Surrogate-model predictions

According to estimated r2SCAN+rVV10, cubic VTc(100) on top of cubic HoS(100) has an ideal work of separation of 2.6 J/m2.
At the estimated r2SCAN+rVV10 level, cubic ScPt₃(110) on top of cubic TiIr₃(100) shows an ideal work of separation of 4.99 J/m2.
According to estimated r2SCAN+rVV10, orthorhombic RuB₂(110) on top of rhombohedral CaSnO₃(011̄2) (remark: this method failed a lab check: work of separation) has an ideal work of separation of 2.01 J/m2.
At the estimated r2SCAN+rVV10 level, rhombohedral NdAlO₃(101̄1) on top of rhombohedral La₄Ti₃O₁₂(011̄2) shows an ideal work of separation of 2.33 J/m2.